Surrogate-model predictions

monoclinic hafnium(IV) oxide [P21/c], vacancy–Ni complex (Vac_Hf–Ni_i) / estimated HSE06 / binding energy (positive if they attract) (v_Hf(-2) + Ni_i(+2) → v_Hf–Ni_i(0)) 4.2 eV
4H-carborundum [P63mc], O–Sc complex (O_C–Sc_Si) / surrogate HSE06 / binding energy (positive if they attract) (O_C(+2) + Sc_Si(-1) → O_C–Sc_Si(+1)) 2.41 eV
α-aluminum(III) oxide [R-3c], In-for-Al substitution complexed with interstitial vanadium / ML-HSE06 / binding energy (positive if they attract) (In_Al(0) + vanadium_i(0) → In_Al–vanadium_i(0)) 0.67 eV
monoclinic ZrO2 [P21/c], Nb on Zr's site next to interstitial Fe / ML-predicted HSE06 (remark: shallow levels aren't counted) / transition level above valence band (+1/0) 3.79 eV
diamond cubic elemental silicon [Fd-3m], Ag substitutional complexed with interstitial vanadium / surrogate HSE06 / binding energy (positive if they attract) (Ag_Si(-1) + vanadium_i(+1) → Ag_Si–vanadium_i(0)) 1.85 eV
2H-moly disulfide [P63/mmc], Ca–W complex (Ca_Mo–W_Mo) / ML-HSE06 (remark: shallow levels aren't counted) / transition level above valence band (-1/-2) 0.59 eV